Machine-learning estimates, not calculations

ML-predicted HSE06 gives an Al_Ga substitution paired with a Re_Ga substitution in wurtzite GaN an association energy for Al_Ga(0) + Re_Ga(+1) → Al_Ga–Re_Ga(+1) of 0.01 eV.
surrogate HSE06 predicts that a phosphorus atom occupying a silicon site next to a sulfur atom occupying a carbon site in 3C-SiC (space group F-43m) has an energy released by the reaction P_Si(+1) + S_C(+2) + e⁻ → P_Si–S_C(+2) of -0.81 eV.
estimated HSE06 predicts that Cl on O's site next to S on O's site in α-Al2O3 has a pair binding energy (Cl_O(+1) + S_O(+4) → Cl_O–S_O(+5)) of -0.69 eV.
surrogate HSE06 gives the nearest-neighbour pair of a single As atom replacing O and a single Be atom replacing Zr in baddeleyite (ZrO2) an equilibrium binding energy at mid-gap of 2.74 eV.